Estimated by a model fitted to DFT

* Nb (110) deposited on SnO2 (110) (rutile type): surrogate r2SCAN+rVV10 (remark: this method failed a lab check: a work of adhesion's change between two substrates) work of separation 3.01 J/m²
* cubic ScAl3 (100)/tetragonal BaMoO4 (001) interface: surrogate r2SCAN+rVV10 (remark: this method failed a lab check: work of separation) work of separation 1.17 J/m²
* I41/amd HfSiO4(101) on F-43m CdTe(110): surrogate r2SCAN+rVV10 work of separation 0.47 J/m²
* rock-salt ThSe (100)/tetragonal TiAl (101) interface: surrogate r2SCAN+rVV10 work of separation 1.78 J/m²